formula; symmetry; case; functional; remark; result
ZrCoF₆; R3̄m; -; ML-HSE06; -; estimated energy band gap 5.05 eV
LaSb₃Te₆; R3̄m; -; ML-r2SCAN+rVV10; -; average linear thermal expansion coefficient at 300 K 14.0 10⁻⁶/K
Gd2TaO5; P21/c; at 300 K; ML-r2SCAN+U; -; isotopically pure κ_ph 2.63 W/(m K)
C₁₀H₆CuN₄O₄; P2₁/c; -; ML-r2SCAN+rVV10; -; estimated energy band gap 1.70 eV
TaTe₂I₂; C2/m; (201̄) face; ML-r2SCAN+rVV10; -; specific surface energy 0.16 J/m²
amorphous Cu49B24Zr19Co8; -; -; ML-r2SCAN; "a learned potential made the glass; the modulus is about 15% above a fully relaxed glass's"; Young's modulus of elasticity 127 GPa
ZrPd3 on ZnO(10-10); -; -; ML-r2SCAN; -; specific interfacial energy 0.20 J/m²
Hf₂ON₂; Ibca; (001) face; ML-r2SCAN; -; ionisation energy 5.54 eV
Ta4TmC2; Cmcm; (021) surface; ML-r2SCAN; -; specific surface energy 2.53 J/m²
Ga₀.₁₂₅Al₀.₈₇₅As/ZnS on a (110) GaP substrate; -; -; ML-HSE06 with spin–orbit coupling; this method failed a lab check; CBO (ZnS relative to Al₀.₈₇₅Ga₀.₁₂₅As) 0.37 eV
CdSe(101̄0)–VRh₃ interface; -; -; ML-r2SCAN with HSE06 band edges; this method failed a lab check; n-type Schottky barrier -0.07 eV
Se₁₂H₁₃SbF₂O₄; P1̄; -; ML-r2SCAN+rVV10; -; estimated energy band gap 1.42 eV